Surrogate-model predictions (not simulated directly):

| crystal | space group | theory | imaginary part of the dielectric constant due to interband transitions at 0.5 eV |
|---|---|---|---|
| Sb4TaS3 | P63/mmc | ML-DFT-r2SCAN | 38.3 |
| Pd₂NiZn | P4mm, tetragonal | ML-DFT-r2SCAN | 67 |
| Mg₂Rh₅AgP₂ | P4/mbm, tetragonal | ML-DFT-r2SCAN | 57 |
| Ba2NiGa6Zn | C2/m | ML-DFT-r2SCAN | 71 |
| Gd₂ScSn₂Ge | P3̄m1, trigonal | ML-DFT-r2SCAN | 43.6 |
| LaTlAu₃ | R3̄m, rhombohedral | ML-DFT-r2SCAN | 73 |
| Al₄Zr₂F₃ | P3̄m1, trigonal | ML-r2SCAN+rVV10 | 19.7 |
| Pd₆CuCd₅ | Immm, orthorhombic | ML-DFT-r2SCAN | 30.7 |
| Ba2AgSn4 | P-4m2 | ML-r2SCAN+rVV10 | 37.0 |
| Y₂Zr₅Zn₁₈ | P2₁/c, monoclinic | ML-DFT-r2SCAN | 83 |
| YAuSn | Imm2, orthorhombic | ML-DFT-r2SCAN | 19.0 |
| TiAu₆Ga₂ | Fmmm, orthorhombic | ML-DFT-r2SCAN | 59 |
| NaZrSb | P4/nmm, tetragonal | ML-r2SCAN+rVV10 | 6.9 |
| Mg6Al5Zn | Immm | ML-DFT-r2SCAN | 52 |
| BiWO₃ | R3̄c, rhombohedral | ML-DFT-r2SCAN | 15.1 |
| Sc₂GaSi | P2₁/m, monoclinic | ML-DFT-r2SCAN | 32.3 |
| Y₂Pd₂As | Fdd2, orthorhombic | ML-DFT-r2SCAN | 36.1 |
| Sr₂Pd₄Mn₃In | P4̄m2, tetragonal | ML-DFT-r2SCAN | 75 |
| La₂AgAuBi₂ | P6̄m2, hexagonal | ML-r2SCAN+rVV10 | 10.0 |
| CoPdSb4 | P21/c | ML-DFT-r2SCAN | 26.8 |
| Hf4Ru2Au | R-3m | ML-DFT-r2SCAN | 53 |
| Ag₉Ga₉Se₁₆ | P4̄2m, tetragonal | ML-DFT-r2SCAN | 2.97 |
| CaRuIrZr₂ | Cm, monoclinic | ML-DFT-r2SCAN | 51 |
| Sr3Pt4Ga4 | I-43m | ML-DFT-r2SCAN | 72 |